Calculated results with some random noise added

Within approximate hybrid DFT (HSE06), a nearest-neighbor H<sub>i</sub>–La<sub>Al</sub> pair in alpha-Al<sub>2</sub>O<sub>3</sub> [R-3c, rhombohedral] (remark: the host may rearrange around La_Al–H_i(+3)) is found to have a transition level below conduction band (+3/+2) of 7.71 eV.

The carbon self-interstitial next to substitutional vanadium on the silicon site in 4H-CSi was studied in approximate hybrid DFT (HSE06) (remark: at or just beyond a band edge in HSE06), where its transition level above valence band (-1/-2) equals 2.89 eV.

Within approximate hybrid DFT (HSE06), a nearest-neighbor In<sub>Si</sub>–As<sub>Si</sub> pair in Si is found to have a binding energy (positive if they attract) (Fermi level at the conduction band's bottom) of 0.68 eV.

Within approximate hybrid DFT (HSE06), Ti on Ga's site next to a vacancy of O in β-Ga2O3 [C2/m] is found to have a transition level below conduction band (+3/+1) of 1.98 eV.

Within approximate hybrid DFT (HSE06), a nearest-neighbor V<sub>Mg</sub>–B<sub>Mg</sub> pair in MgO is found to have a binding energy (positive if they attract) (B_Mg(+1) + v_Mg(+1) → B_Mg–v_Mg(+2)) of 1.04 eV.

Within approximate hybrid DFT (HSE06), a nearest-neighbor F<sub>i</sub>–La<sub>Zr</sub> pair in monoclinic O<sub>2</sub>Zr (remark: the host may rearrange around La_Zr–F_i(0)) is found to have a transition level above valence band (0/-2) of 2.23 eV.

Within approximate hybrid DFT (HSE06), a nearest-neighbor N<sub>O</sub>–Al<sub>Y</sub> pair in C-type O<sub>3</sub>Y<sub>2</sub> is found to have a transition level above valence band (+2/0) of 3.18 eV.

A nearest-neighbor W<sub>Hf</sub>–N<sub>O</sub> pair in ordered Hf<sub>0.5</sub>Zr<sub>0.5</sub>O<sub>2</sub> [Pc, monoclinic] (modeled as an ordered alloy) was studied in approximate hybrid DFT (HSE06) (remark: a level of N_O–W_Hf may be missing), where its binding energy (positive if they attract) (between neutral defects) equals 2.8 eV.

Within approximate hybrid DFT (HSE06), a nearest-neighbor Si<sub>Hf</sub>–Ba<sub>Hf</sub> pair in monoclinic HfO<sub>2</sub> [P2<sub>1</sub>/c, monoclinic] (remark: the host may rearrange around Ba_Hf–Si_Hf(0)) is found to have a transition level above valence band (0/-2) of 2.3 eV.

Within approximate DFT (r2SCAN), interstitial indium diffusion in OZn (+3 charge state) (remark: r2SCAN's barrier changed by +0.34 eV from the smaller supercell to the larger, so it may not be converged in the cell's size) is found to have a migration barrier (within the (0 0 1) plane) of 1.48 eV.

A nearest-neighbor Ti<sub>In</sub>–Si<sub>In</sub> pair in bixbyite In<sub>2</sub>O<sub>3</sub> [Ia-3, cubic] was studied in approximate hybrid DFT (HSE06), where its binding energy (positive if they attract) (between neutral defects) equals -0.41 eV.

Interstitial fluorine diffusion in GaN (-1 charge state) was studied in approximate DFT (r2SCAN), where its migration barrier (along [0 0 1]) equals 1.55 eV.